rhombohedral ordered CdSe0.2S0.8 (R3m), Fe substituting for Se (FeSe)
functional: ML-HSE06
remark: further charges may be stable
(0/−1) thermodynamic transition level above the valence band edge: 1.79 eV